# Neural-network predictions for real and hypothetical materials

According to ML-r2SCAN+rVV10 with HSE06 band edges, the potassium magnesium fluoride (110)/Cs$_{2}$HgO$_{2}$ (001) heterointerface has a valence offset (film less substrate) of -6.25 eV.
According to ML-HSE06+SOC, In0.6875Ga0.3125As/In0.375Al0.625As0.875Sb0.125 on InP(001) (remark: this method failed a lab check) has a hole barrier from the first layer into the second of 0.17 eV.
At the ML-BEEF-vdW, on RPBE's structures level, a (001) slab of Mg$_{9}$Sc$_{3}$Fe$_{4}$ [Pmma, orthorhombic] shows an adsorption energy of O by BEEF-vdW of -2.16 eV.
According to ML-r2SCAN, a (10$\bar{1}$4) slab of K$_{4}$BeAs$_{2}$ [R$\bar{3}$m, rhombohedral] has a surface energy of 0.25 J/m².
According to an ML model of a dielectric-dependent hybrid+SOC, the interface of silver niobate with lead titanate, (001) orientation, at the in-plane lattice constant of BiGa$_{0.75}$Sc$_{0.25}$O$_{3}$ (remark: this method failed a lab check) has an electron barrier from the first layer into the second of 0.48 eV.
According to ML-r2SCAN, amorphous Ti55Al30Si15 oxide (remark: a learned potential made the glass) has a static dielectric constant of 15.6.
According to an ML model of a dielectric-dependent hybrid+SOC, BaTi0.5Ge0.5O3/YInO3 on SrTiO3(001) (remark: this method failed a lab check) has a hole barrier from the first layer into the second of -0.09 eV.
At the ML-r2SCAN level, IrZn$_{4}$C$_{3}$ [P$\bar{1}$, triclinic] shows a resistivity at 300 K of 35.5 μΩ cm.
According to ML-r2SCAN, Ba$_{2}$Cu$_{4}$MgGe$_{3}$ [P$\bar{4}$m2, tetragonal] has a plasma frequency of 3.82 eV.
At the ML-r2SCAN level, LiTaSe$_{3}$ [Pnma, orthorhombic] shows a mean electron effective mass of 0.87 electron masses.
At the ML-r2SCAN level, a (001) slab of Mg$_{4}$Np$_{3}$Sn$_{3}$SbPd$_{21}$ [Pmmm, orthorhombic] shows a work function of 4.33 eV.
According to ML-HSE06, neutral V$_\text{O}$ in Ba$_{3}$In$_{2}$(AsO$_{4}$)$_{4}$ [P2$_{1}$/c, monoclinic] (O-rich chemical potentials) has a formation energy of 2.28 eV.
At the ML-r2SCAN with HSE06 band edges level, V$_\text{Se}$ in Y$_{2}$TeSe$_{2}$ [Pnma, orthorhombic] (remark: further charges may be stable) shows a transition level above valence band (0/-1) of 1.18 eV.
According to ML-r2SCAN+rVV10, Ca2GeSe3 [P-3m1] has a bulk modulus of 57 GPa.
At the ML-r2SCAN+rVV10 level, ZnBe$_{2}$Se$_{3}$ [P4$_{2}$/mmc, tetragonal] shows a shear modulus of 41.0 GPa.
According to ML-r2SCAN+rVV10, CuAuAl$_{2}$Te$_{4}$ [P$\bar{4}$, tetragonal] has a bulk modulus of 59 GPa.
According to ML-r2SCAN+rVV10, AgGaSi2P4 [Pc] has a bulk modulus of 95 GPa.
According to ML-r2SCAN, ZrNiBi [F$\bar{4}$3m, cubic] has a formation energy of -0.35 eV per atom.
At the ML-r2SCAN level, La$_{2}$Pt$_{3}$Ge [Fmm2, orthorhombic] shows an estimated band gap of 0.00 eV.
According to ML-r2SCAN, In$_{3}$TiO$_{2}$N$_{2}$ [R$\bar{3}$m, rhombohedral] has a shear modulus of 57 GPa.
At the ML-r2SCAN level, a (0001) slab of NiCdHf$_{2}$O$_{6}$ [R$\bar{3}$, rhombohedral] shows an ionization potential of 5.71 eV.
According to ML-r2SCAN, Au$_{4}$Ga$_{4}$Sn$_{3}$ [Immm, orthorhombic] has a plasma frequency of 6.22 eV.
According to ML-r2SCAN+rVV10, ML bismuth oxyiodide on a purple plague (111) electrode has a unrelaxed work of separation of 0.34 J/m².
At the ML-r2SCAN level, C$_{22}$H$_{28}$K$_{2}$O$_{14}$ [P$\bar{1}$, triclinic] shows a mean linear thermal expansion at 300 K of 21.4 ppm/K.